Properties predicted by machine learning for known or invented materials (not simulated directly)

We ran ML-r²SCAN on the (110) surface of Y15Ga7Ir10Au6 (C2/m) and found that its work function is 3.4 eV.
When a N substitutional on O (NO) in monoclinic BaSiO3 (#15) is calculated with ML-r²SCAN with HSE06 band edges (remark: further charges may be stable), the transition level above valence band (0/-1) is 2.5 eV.
When triclinic LiB12Ir2C (#2) is calculated with ML-r²SCAN, the energy of formation is -0.2 eV per atom.
When monoclinic Sn6PbGeS8 (#6) is calculated with ML-r²SCAN+rVV10, the energy of formation is -0.5 eV per atom.
We ran ML-HSE06 with spin–orbit coupling on ZnS0.25Se0.625Te0.125/HgS1−xSex (x = 0.625), pseudomorphic on ZnS0.1875Se0.8125(001) (remark: this method failed a lab check) and found that its electron barrier from the first layer into the second is -1.6 eV.
We ran ML-r²SCAN on the (120) surface of CdSiSb2 (Pna21) and found that its surface energy is 0.4 J/m².
We ran ML-r²SCAN on rhombohedral ZnPd6Ba2Si (#166) and found that its shear modulus is 24 GPa.
We ran ML-r²SCAN+rVV10 on P-62m Pd2Si(11-21) on Pmc21 AlGaN2(100) [wurtzite (11-20)], fit 2 (remark: this method failed a lab check) and found that its work of separation is 2.1 J/m².
When 4H-SiC covered by amorphous Ca2Er2O5 is calculated with ML-r²SCAN with hybrid band edges (remark: a learned potential made the glass; this method failed a lab check; 4f levels left out), the electron barrier is -0.4 eV.
We ran ML-r²SCAN+rVV10 on amorphous C73Ta27 oxide (remark: a learned potential made the glass) and found that its Young's modulus is 55 GPa.
We ran ML-HSE on a F substitutional on Se (FSe) in orthorhombic HfInAuSe3 (#63) (remark: further charges may be stable) and found that its transition level above valence band (+1/0) is 0.7 eV.
We ran ML-r²SCAN+rVV10 on the CuCrP2Se6 bilayer (remark: this method failed a lab check) and found that its work of separation is 0.27 J/m².
We ran ML-BEEF-vdW, on RPBE's structures on the tetragonal Au8Mn4Sc(100) surface (#139) and found that its adsorption energy of CO by BEEF-vdW is -0.7 eV.
When trigonal Rh8Sc (#156) is calculated with ML-r²SCAN, quasi-harmonic to first order, the mean linear thermal expansion at 300 K by r2SCAN is 9 10⁻⁶/K.
When ThOTe (P4/nmm) is calculated with ML-r²SCAN, quasi-harmonic to first order, the mean linear thermal expansion at 300 K by r2SCAN is 12 10⁻⁶/K.
We ran ML-r²SCAN+rVV10 with HSE06 band edges on Fe(110) on HfO2(110) (polar orthorhombic hafnia structure) and found that its electron barrier is 2.4 eV.
When triclinic BiBaBS4 (#2) is calculated with ML-r²SCAN+rVV10, the energy of formation is -1.1 eV per atom.
We ran ML-r²SCAN with HSE06's shift on amorphous Si0.68Hf0.32OxNy (N/(N+O) = 0.5) (remark: a learned potential made the glass; this method failed a lab check) and found that its predicted Tauc gap is 4.1 eV.
When interstitial Cr in SnGe2Si (I-42d) is calculated with an ML model of the study of a defect (r²SCAN, against HSE06's band edges) (remark: further charges may be stable), the defect's formation energy in mid-gap, under the growth that favours it is 2.2 eV.
We ran ML-r²SCAN+rVV10 with HSE06 band edges on a Co substitutional on W (CoW) in hexagonal WS2 (#194) (remark: further charges may be stable) and found that its transition level above valence band (0/-1) is 0.6 eV.
We ran ML-r²SCAN on tetragonal Ni9Sn2Hf (#123) and found that its energy of formation is -0.3 eV per atom.
When Pm-3m Ba3SnO(110) deposited on F-43m BAs(110) is calculated with ML-r²SCAN+rVV10 (remark: this method failed a lab check), the work of separation is 0.9 J/m².
We ran ML-r²SCAN+U on monoclinic TiBa2OF6 (#9) and found that its energy of formation is -3.9 eV per atom.
When the orthorhombic PdTiAs(001) surface (#62) is calculated with ML-r²SCAN, the work function is 4.3 eV.